Surrogate-model predictions for real and hypothetical materials

ML-r²SCAN+rVV10 gives the AlB2-type YbSi₂ (101̄1)/orthorhombic CrB (010) interface, lattice match 3 (remark: this method failed a lab check) a work of separation of 3.77 J/m².

ML-DFT (r2SCAN) gives Nb₆PN₅ in C2/m, no. 12 a phonon-limited resistivity at 300 K of 62 μΩ cm.

ML-r²SCAN+rVV10 predicts that Te₂Pb₃SeO₉ in P3, no. 143 has a mean lattice thermal conductivity with one isotope of each element at 300 K by the Boltzmann equation in r2SCAN of 0.79 W/(m K).

ML-r²SCAN+rVV10 predicts that Pd(111) on TiAl-ended Ti3AlC(001) (antiperovskite structure) (remark: this method failed a lab check) has a work of separation of 4.61 J/m².